Learned estimates of DFT results (not simulated directly)

ML-DFT-r2SCAN run on Ta2CoRh (P4/mmm) finished: resistivity ρ at 300 K = 20.9 μΩ-cm
ML-DFT-r2SCAN run on ScMg6Zn6 (Immm) finished: resistivity ρ at 300 K = 13.5 μΩ-cm
ML-PBEsol + SOC run on CaTeBi (F-43m) finished: resistivity ρ at 300 K = 59 μΩ-cm
ML-DFT-PBEsol run on Sc5SeBa5 (C2/m) finished: resistivity ρ at 300 K = 163 μΩ-cm
ML-DFT-r2SCAN run on Co4TbB (P6/mmm) finished: resistivity ρ at 300 K = 32.5 μΩ-cm
ML-DFT-PBEsol run on ScAgSn2 (P4/mmm) finished: resistivity ρ at 300 K = 18.8 μΩ-cm
ML-DFT-r2SCAN run on Ni9Ge4As12Pd3 (I4/mmm) finished: resistivity ρ at 300 K = 35.0 μΩ-cm
ML-PBEsol + SOC run on Th3SrN4 (Pm-3m) finished: resistivity ρ at 300 K = 19.2 μΩ-cm
ML-DFT-r2SCAN run on AlSr4Ge3 (Pmm2) finished: resistivity ρ at 300 K = 70 μΩ-cm
ML-DFT-PBEsol run on Ge3MoN3 (P-1) finished: resistivity ρ at 300 K = 29.3 μΩ-cm
ML-DFT-r2SCAN run on Eu7HfMg21SiNi16 (P-1) finished: resistivity ρ at 300 K = 52 μΩ-cm
ML-DFT-r2SCAN run on ZrSc3N (Pm) finished: resistivity ρ at 300 K = 92 μΩ-cm
ML-DFT-r2SCAN run on W3C2 (P-3m1) finished: resistivity ρ at 300 K = 27.8 μΩ-cm
ML-PBEsol + SOC run on Pd2EuSb2 (I4/mmm) finished: resistivity ρ at 300 K = 30.0 μΩ-cm
ML-DFT-r2SCAN run on InAuMgCa (Cmc21) finished: resistivity ρ at 300 K = 18.7 μΩ-cm
ML-DFT-PBEsol run on Sn4Ag3 (C2/m) finished: resistivity ρ at 300 K = 16.0 μΩ-cm